Estimates, from a fitted model

For each compound: ML-estimated band gap energy [eV]; ML-estimated room-temperature thermal conductivity [W/(m K)]
K4Cs2Co2O5 [P42/mnm, No. 136]: 1.82, 1.07
Al0.8Co0.2NbO4: 3.13, 2.19
Ag2BiCl5: 2.80, 0.271
CaAs0.95O0.05S [P21/c, No. 14]: 1.63, 1.61
Al0.77In0.23As0.55Sb0.45: 1.50, 6.2
Hg0.85Te0.15Cr2Se4: 0.65, 1.47
Sn0.5Ge0.5Se: 0.95, 0.97
CuGa0.29Si0.71Se2: 1.94, 1.69
RuSeTe0.8S0.2: 0.68, 5.6
Sb2Se2.88O0.12: 1.14, 0.79
RbHf1.22Te0.78S6: 2.11, 0.91
P3AgCu2O10: 2.39, 2.30
Rb2PtBr6 (rubidium hexabromoplatinate(IV)): 1.81, 0.65
Sm0.4La0.6YbO3: 4.02, 2.64
Tl2.9Rb0.1TaS4: 2.27, 0.414
Ta2Pd0.95Pt0.05S6: 0.78, 13.6